Surrogate-model predictions

compound	system	theory	remark	(1+/1-) defect level above the top of the valence band [eV]
monoclinic zirconium oxide	fluorine–barium complex (FO–BaZr)	estimated HSE	shallow levels aren't counted	1.44